| compound | method | remark | W_sep [J m-2] |
|---|---|---|---|
| tetragonal W2B(001)/antifluorite Li2O(111) | ML-r²SCAN+rVV10 | this method failed a lab check | 0.9 |
| orthorhombic K2S3(010)/cubic SrTl(111) | ML-r²SCAN+rVV10 | this method failed a lab check | 1.2 |
| hexagonal YB2(10-11)/monoclinic Bi2In4S9(101), lattice match 2 | ML-r²SCAN+rVV10 | this method failed a lab check | 1.6 |
| zinc-blende BeTe(110)/orthorhombic Rh2S3(001), lattice match 2 | ML-r²SCAN+rVV10 | this method failed a lab check | 0.9 |